## amorphous As23Ge9In3Se65
ML-r²SCAN+rVV10 results
remark: a learned potential made the glass
modulus of elasticity in tension: 15.2 GPa